Output of a DFT surrogate for possibly hypothetical materials.

[ML-r2SCAN, quasi-harmonic to first order] BGeLiSi in C2/c: r²SCAN orientation-averaged coefficient of linear thermal expansion at 300 K = 10.9 ppm/°C
[ML-r2SCAN] Gd2GeO11Ti3 in Cmcm, neutral oxygen vacancy (V_{O}), in the oxygen-rich limit: E_f = 4.25 eV
[ML-r2SCAN] Cs3NdO6Sb2 in P-3m1: valence-band hole effective mass = 1.35 m0
[ML-r2SCAN] LiB3O5 in C2/c (remark: without LO-TO splitting): highest-frequency Γ mode without LO–TO splitting = 1430 cm-1